Estimates, from a fitted model

For each compound: ML-estimated volume per atom V₀ [Å³]; ML-estimated formation enthalpy [eV/atom]; ML-estimated highest zone-center phonon frequency [cm-1]; ML-estimated incompressibility [GPa]; ML-estimated total thermal conductivity [W/(m K)]
Sr2V3FeH4O13 | 11.79 -2.20 1856 65 1.8
MnPSe | 18.43 -0.54 405 52 8
PtF3 | 13.13 -1.24 594 34.8 3.2
RbCaBe₂Yb₂O₆F | 12.61 -3.33 902 109 3.1
Sr₁₁GaSb₉ (#45) | 34.7 -1.09 181 36.9 0.9
Ca₂ZnP₂(H₂O₅)₂ | 9.98 -2.32 2511 72 1.5
RbTe4O8 | 17.02 -1.27 771 34.4 1.2
Al3Ag8N2S8 | 19.14 -0.38 745 55 0.49